Estimated by a model fitted to DFT

ML-estimated r²SCAN+rVV10 predicts that cubic ScAl₃(110) on top of tetragonal Ni₂B(101) has a work of separation (WoS) of 3.85 J m⁻².

ML-estimated r²SCAN+rVV10 gives P63/mcm Zr5Al3C(0001) on R-3m RbTbSe2(0001) (remark: this method failed a lab check: work of separation) a work of separation (WoS) of 0.49 J m⁻².

ML-estimated r²SCAN+rVV10 gives hexagonal Sc₅Si₃(101̄0) on top of cubic ZnAl₂O₄(110) (remark: this method failed a lab check: work of separation) a work of separation (WoS) of 2.48 J m⁻².

ML-estimated r²SCAN+rVV10 predicts that cubic K₂SiF₆(111) on top of hexagonal MoTe₂(0001) has a work of separation (WoS) of 0.19 J m⁻².

ML-estimated r²SCAN+rVV10 gives P63/m Nb3Se4(10-10) on P4/mmm K2PdCl4(001) (remark: this method failed a lab check: work of separation) a work of separation (WoS) of 1.12 J m⁻².

ML-estimated r²SCAN+rVV10 predicts that cubic NdTe(100) on top of tetragonal SnO₂(100) (remark: this method failed a lab check: work of separation) has a work of separation (WoS) of 1.83 J m⁻².

ML-estimated r²SCAN+rVV10 gives cubic CoGa(110) on top of cubic TlBr(110) (remark: this method failed a lab check: work of separation) a work of separation (WoS) of 0.65 J m⁻².

ML-estimated r²SCAN+rVV10 predicts that Im-3m Li(100) on Cmcm TiSi2(001) has a work of separation (WoS) of 1.77 J m⁻².

ML-estimated r²SCAN+rVV10 predicts that cubic Ta₃Al₂C(110) on top of cubic MgTe₂(110) (remark: this method failed a lab check: work of separation) has a work of separation (WoS) of 2.35 J m⁻².

ML-estimated r²SCAN+rVV10 gives Pm-3m ScAl3(110) on Fm-3m KH(100) (remark: this method failed a lab check: work of separation) a work of separation (WoS) of 0.79 J m⁻².

ML-estimated r²SCAN+rVV10 predicts that tetragonal Ta₂Se(001) on top of SiO₂(110) (I4̄2d) (remark: this method failed a lab check: work of separation) has a work of separation (WoS) of 0.64 J m⁻².

ML-estimated r²SCAN+rVV10 gives Pnma Cr3C2(001) on F-43m ZnTe(110) (remark: this method failed a lab check: work of separation) a work of separation (WoS) of 1.94 J m⁻².